In place of calculations or measurements, all entries below give a machine-learned model's estimate of what the named method would yield. Some random noise has been added.

What does ML-estimated r2SCAN give for the relaxed interfacial work of separation of Nb(110) on MgF2(101) (rutile structure) with a sheet density of 1.0e15 silicon atoms per cm² trapped beneath the film (remark: not checked against measurements)? 0.2 J m⁻².
Q: What is the ML-estimated HSE06 complex binding energy for neutral defects (positive means attraction) for Mo on Si's site next to Mo on Si's site in diamond cubic Si (Fd-3m)? A: about 1.48 eV.
Property: neutral binding energy (referenced to the two isolated neutral defects, positive if pairing is favoured); system: a single antimony atom replacing Se and the nickel-on-W substitution on neighbouring sites in WSe2 monolayer; ML-estimated HSE06 value: about 0.93 eV.
Turning to an interface holding nitrogen at 1/4 monolayer coverage between Al(111) and TiSi-ended Ti5Si3(0001) (Mn5Si3 structure) (remark: not checked against measurements), the ML-estimated r2SCAN impurity-modified work of separation amounts to 2.1 J m⁻².
If you need the binding energy (neutral defects, energy released on pairing) for a palladium–molybdenum defect pair (Pd_i–Mo_i) in molybdenite (MoS2) (P6_3/mmc, no. 194), ML-estimated HSE06 gives 1.0 eV.
ML-estimated r2SCAN+rVV10 puts the relaxed work of separation (impurity left on the energetically preferred surface) for Ru(0001)/Zr-ended CaZrO3(010) (orthorhombic perovskite structure) with boron impurities at 1.0e15 cm⁻² between film and substrate (remark: this method failed a lab check: a work of adhesion's change between two substrates) at about 2.95 J m⁻².
As for Pt(111) on GeO2(110) (rutile structure) with fluorine at a coverage of 0.17 ML where the two meet (remark: this method failed a lab check: a work of adhesion's change between two substrates), the relaxed work of separation (cost per unit area of detaching the film, with the impurity on the more favourable face) with ML-estimated r2SCAN+rVV10 comes out at about 1.25 J m⁻².
For the Cu_In-Y_In associate in bixbyite In₂O₃ (Ia3̄), the binding energy (positive if they attract) (between neutral defects) expected from ML-estimated HSE06 is about -0.03 eV.
Based on ML-estimated HSE06, the association energy (neutral pair from neutral constituents, positive = bound) for Ge on Zr's site next to interstitial Sc in monoclinic ZrO2 (P21/c) is estimated at 2.9 eV.
Within the ML-estimated HSE06 approximation, the pair dissociation energy (energy needed to split the neutral pair into isolated neutral defects) for a pair of adjacent defects in MoSe2 monolayer comprising a single titanium adatom and a single phosphorus atom replacing Se takes the value 2.02 eV.
